Rough figures, taken from calculations and perturbed at random.

In the case of the complex formed by substitutional Sb and substitutional Te in silicon-I, the binding energy (positive if they attract) (Sb_Si(+1) + Te_Si(0) → Sb_Si–Te_Si(+1)) from approximate HSE06 is about 0.5 eV.
The approximate r2SCAN functional places the migration barrier (in all three dimensions) for K interstitial migration in zinc-blende indium phosphide (q = +1) at about 1.1 eV.
Approximate HSE06 metastable transition level below conduction band (0/-1) for interstitial C next to interstitial N in 4H-SiC (P63mc): 0.80 eV.
Method: approximate r²SCAN with hybrid band edges; property: electron barrier; structure: amorphous Ta0.7Al0.3O2.2 in contact with Si (remark: a learned potential made the glass; this method failed its lab check); value: 0.92 eV.
The hole barrier from the lower sheet into the upper for PtS2/HfSSe bilayer (remark: this method failed a lab check: barrier for holes), according to approximate r²SCAN+rVV10 with HSE06 band edges, is about 0.66 eV.
With the approximate HSE06 functional, the partition energy (inside In0.5Al0.5As less inside In0.5Ga0.5As) for substitutional Ge on the Al, Ga or In site at the In0.5Al0.5As/In0.5Ga0.5As(001) heterointerface (areal density 1.44 × 10¹⁴ cm⁻²) works out to 0.12 eV.
Using approximate r2SCAN, we find that the energy relative to the main interface site (in place of In, in the third atomic layer of InP) for interfacial Zn occupying Al or In lattice sites in the In0.5Al0.5As/InP(001) heterostructure (areal density 1.43 × 10¹⁴ cm⁻²) is 0.05 eV.
Modelling the complex formed by a Ca atom occupying a Zr lattice site and a Ti atom occupying a Zr lattice site in monoclinic zirconia (remark: the host may rearrange around Ca_Zr–Ti_Zr(0)) with approximate PBE0, one finds that the transition level above valence band (0/-2) is about 1.76 eV.
Entry for Cl migration by the interstitial mechanism in LiTaO3 (R3c, rhombohedral, charge +1): approximate r2SCAN migration barrier (in all three dimensions) = about 0.95 eV.
Going by approximate r2SCAN, the upper bound on the migration barrier (in all three dimensions) for In interstitial migration in corundum alumina (q = +1) should be 2.63 eV.
The binding energy (positive if they attract) (Li_Al(0) + Si_Al(+1) → Li_Al–Si_Al(+1)) for the complex formed by a Li atom occupying an Al lattice site and a Si atom occupying an Al lattice site in wurtzite aluminum nitride, according to approximate PBE0, is 0.05 eV.
System: the Si0.75Ge0.25/Si(110) heterojunction with As on an interfacial Ge or Si site (areal density 1.19 × 10¹⁴ cm⁻²) (remark: the alloy is an ordered stand-in); functional: approximate HSE06; segregation energy (from the interior of Si0.75Ge0.25): about 0.03 eV.
With the approximate HSE06 (VASP, unrelaxed) functional, the shift of the electron barrier for Sb for Si in plane 5 (site 4, with 4 Si as neighbours) at a contact of amorphous Ti0.50Si0.50 on Si, sample 14 works out to about -0.87 eV.
Density functional theory with approximate HSE06 puts the migration barrier (in all three dimensions) for C interstitial migration in zinc-blende cadmium telluride (q = 0, unpaired electrons: 2) (remark: If the spin changes on the way, to 0 unpaired electrons, the barrier in r2SCAN could be as low as 0.78 eV; If the spin changes on the way, to 0 unpaired electrons, the barrier in HSE06 could be as low as 0.80 eV) at about 1.30 eV.
